monolayer ZrSe3 on Tl(10-10) by ML-r2SCAN+rVV10 with HSE06 band edges (remark: this method failed a lab check) → Schottky barrier height for electrons 0.38 eV
As (01-12)/1L MoSi2N4 by ML-r2SCAN+rVV10 with HSE06 band edges (remark: this method failed a lab check) → Schottky barrier height for electrons 0.78 eV
TaSe2/1L SnS2 by ML-r2SCAN+rVV10 with HSE06 band edges (remark: this method failed a lab check) → Schottky barrier height for electrons 0.65 eV
Pt (111)/1L MoS2 by ML-r2SCAN+rVV10 with HSE06 band edges (remark: this method failed a lab check) → Schottky barrier height for electrons 0.88 eV
Bi (01-12)/1L HfSe2 by ML-r2SCAN+rVV10 with HSE06 band edges (remark: this method failed a lab check) → Schottky barrier height for electrons 0.22 eV
ZrN (100)/1L GaSe by ML-r2SCAN+rVV10 with HSE06 band edges (remark: this method failed a lab check) → Schottky barrier height for electrons 0.47 eV
monolayer GaTe on NiSi2(110) by ML-r2SCAN+rVV10 with HSE06 band edges (remark: this method failed a lab check) → Schottky barrier height for electrons 0.86 eV
MoSi2 (110)/1L MoSSe (Se side down) by ML-r2SCAN+rVV10 with HSE06 band edges (remark: this method failed a lab check) → Schottky barrier height for electrons 0.65 eV